Surrogate-model predictions

* cubic In₂O₃, Mn–O complex (Mnᵢ–Oᵢ): ML-HSE06 binding energy of the complex (Mnᵢ[3+] + Oᵢ[0] → (Mnᵢ–Oᵢ)[3+], positive if bound) 0.87 eV
* zinc-blende GaAs (space group F-43m), Br on As's site next to Mg on Ga's site: estimated HSE06 (remark: shallow levels aren't counted) (+/−) defect level above the top of the valence band 1.28 eV